Surrogate-model predictions

[ML-estimated HSE06] GaN, Re–Te defect pair (Re_Ga–Te_N) (remark: shallow levels aren't counted): trap level Et − Ev (3+/4+) = 0.16 eV
[surrogate HSE06] polar orthorhombic HfO2 (Pca21), As–Y defect pair (As_O–Y_Hf) (remark: shallow levels aren't counted): trap level Et − Ev (2+/4+) = 1.86 eV